Neural-network predictions for possibly hypothetical materials (not simulated directly)

1. CaCoIrP₂ (I4̄m2): ML-r2SCAN estimated band gap 0.00 eV
2. LaNi3Sn2 (P63/mmc): ML-r2SCAN estimated band gap 0.00 eV
3. BaSr₆HfAgGeO₁₂ (Cm): ML-r2SCAN estimated band gap 0.62 eV
4. Zr6ZnFe3Pd2Pt4 (C2): ML-r2SCAN estimated band gap 0.00 eV
5. MgP (R-3m): ML-r2SCAN estimated band gap 0.72 eV
6. Bi₃RhO₆ (R3): ML-r2SCAN estimated band gap 1.32 eV
7. Ti4Si (C2/m): ML-r2SCAN estimated band gap 0.00 eV
8. YSc2Fe2SiOs2Pd (Pm): ML-r2SCAN estimated band gap 0.00 eV
9. Bi3SiO7 (P63): ML-r2SCAN estimated band gap 0.00 eV
10. LiCuBeSiSe4 (I-4): ML-r2SCAN+rVV10 estimated band gap 2.04 eV
11. Ag4TeSe (Imma): ML-r2SCAN estimated band gap 0.00 eV
12. K₂CdSi₄ (R3̄m): ML-r2SCAN estimated band gap 0.84 eV
13. ZnGa₂S₄ (P4mm): ML-r2SCAN+rVV10 estimated band gap 2.33 eV
14. Au4InAs (Cmc21): ML-r2SCAN estimated band gap 0.00 eV
15. Cu₃ZnGa₃ (P4mm): ML-r2SCAN estimated band gap 0.00 eV
16. Ir₇Ag (Fm3̄m): ML-r2SCAN estimated band gap 0.00 eV
17. LiTiVO₄ (P4₃22): ML-r2SCAN+U estimated band gap 1.28 eV
18. Cs₆Sr₂Y₆Hf₃Zn₂Se₂₂ (C2/m): ML-r2SCAN+rVV10 estimated band gap 1.61 eV
19. Be₆LaN₄ (P3̄m1): ML-r2SCAN estimated band gap 0.00 eV
20. Tl₃Lu₂CuCd₃Zn₃Mn₂S₁₃ (Cm): ML-r2SCAN estimated band gap 1.31 eV
21. Y₄CuGa (C2/c): ML-r2SCAN estimated band gap 0.00 eV
22. Mg₂Zr₂Mn₇Cu₂ (R3̄m): ML-r2SCAN estimated band gap 0.00 eV
23. Mg₁₃Al₂O₁₆ (C2/m): ML-r2SCAN estimated band gap 5.65 eV
24. InSbO₄·H₂O (P1̄): ML-r2SCAN estimated band gap 2.45 eV
25. Sc₁₅Nb₂ZnSb₁₃Te₆ (R3̄m): ML-r2SCAN+rVV10 estimated band gap 0.00 eV
26. CsLiPuCl₆ (Pmmn): ML-r2SCAN+rVV10 estimated band gap 1.14 eV
27. ordered Ba₀.₅Sr₀.₅CuSn₂ (Amm2): ML-r2SCAN estimated band gap 0.00 eV
28. ZnGa₂TiN₄ (C2/m): ML-r2SCAN estimated band gap 1.17 eV
29. Ni₃Ga₂₂ (C2/m): ML-r2SCAN estimated band gap 0.00 eV
30. Y₂₄Ag₃Te₉C₃S₁₀ (R3̄): ML-r2SCAN+rVV10 estimated band gap 0.00 eV
31. Sr₃Al₄FeAg₅ (P4₂/mmc): ML-r2SCAN estimated band gap 0.00 eV
32. MoCoAs2 (P63/mmc): ML-r2SCAN estimated band gap 0.00 eV